# Learned estimates of DFT results for real and hypothetical materials (not simulated directly)

With ML-HSE06+SOC, we obtain for an InGaAs (81.25% In)/In0.5Al0.5As0.8125P0.1875 heterostructure, (001) orientation, at the in-plane lattice constant of InP (remark: this method failed a lab check) a conduction band step from In0.8125Ga0.1875As to In0.5Al0.5As0.8125P0.1875 of 0.73 eV.

With ML-HSE06+SOC, we obtain for an InGaAs (87.5% In)/InAlAs (31.25% In) heterostructure, (001) orientation, at the in-plane lattice constant of In0.125Ga0.875As (remark: this method failed a lab check) a conduction band step from In0.875Ga0.125As to In0.3125Al0.6875As of 0.95 eV.

With ML-HSE06+SOC, we obtain for Si0.59375Ge0.40625/Ge on Si0.5Ge0.5(001) (remark: this method failed a lab check) a conduction band step from Si0.59375Ge0.40625 to Ge of 0.33 eV.

With ML-HSE06+SOC, we obtain for an In0.8125Al0.125Ga0.0625As/InAlSb (6.25% In) heterostructure, (001) orientation, at the in-plane lattice constant of In0.625Al0.375As (remark: this method failed a lab check) a conduction band step from In0.8125Al0.125Ga0.0625As to In0.0625Al0.9375Sb of 0.94 eV.

Calculations on an In0.625Ga0.375As0.6875P0.3125/AlGaAs (68.75% Al) heterostructure, (001) orientation, at the in-plane lattice constant of GaAs with ML-HSE06+SOC (remark: this method failed a lab check) yield a conduction band step from In0.625Ga0.375As0.6875P0.3125 to Al0.6875Ga0.3125As of 0.61 eV.

With ML-HSE06+SOC, we obtain for an In0.25Ga0.75As0.5P0.5/Al0.6875Ga0.3125As0.875P0.125 heterostructure, (001) orientation, at the in-plane lattice constant of GaAs (remark: this method failed a lab check) a conduction band step from In0.25Ga0.75As0.5P0.5 to Al0.6875Ga0.3125As0.875P0.125 of 0.17 eV.

Calculations on a ZnCdSe (56.25% Zn)/Zn0.125Mg0.875S0.375Se0.625 heterostructure, (001) orientation, at the in-plane lattice constant of In0.3125Al0.6875As0.875P0.125 with ML-HSE06+SOC (remark: this method failed a lab check) yield a conduction band step from Zn0.5625Cd0.4375Se to Zn0.125Mg0.875S0.375Se0.625 of 0.83 eV.

With ML-HSE06+SOC, we obtain for a GaAsP (75% P)/MgSe heterostructure, (001) orientation, at the in-plane lattice constant of In0.8125Ga0.1875P (remark: this method failed a lab check) a conduction band step from GaAs0.25P0.75 to MgSe of 0.44 eV.